Crystal, Space group, System, Functional, WF [eV]
Y2Si2B (010) surface, "Amm2, orthorhombic", -, ML-r2SCAN meta-GGA, 3.6
KHfTi2Nb3N8, P3m1, (11-21) surface, ML-r2SCAN meta-GGA, 3.1
Mn2Co6C (331) surface, "Fm-3m, cubic", -, ML-r2SCAN meta-GGA, 4.4
Hf7Ni10 (010) surface, "Cmce, orthorhombic", -, ML-DFT-LDA, 4.2
Sr4InBi (010) surface, "Pmmn, orthorhombic", -, ML-r2SCAN meta-GGA, 2.4
OsTc7N4, P-3m1, (10-10) surface, ML-r2SCAN meta-GGA, 4.9
Ac3AsS2 (10-13) surface, "P-3m1, trigonal", -, ML-DFT (PBEsol), 2.4
Sc3GeB (201) surface, "P4/mbm, tetragonal", -, ML-r2SCAN meta-GGA, 3.4
PdPtBi6 (111) surface, "Amm2, orthorhombic", -, ML-r2SCAN meta-GGA, 4.1
MoPd5Zn4 (111) surface, "P4/mmm, tetragonal", -, ML-r2SCAN meta-GGA, 4.6
IrAs, Cmcm, (131) surface, ML-DFT (PBEsol), 4.9
ruthenium dioxide (221) surface, "P4_2/mnm, tetragonal", -, ML-r2SCAN meta-GGA, 5.4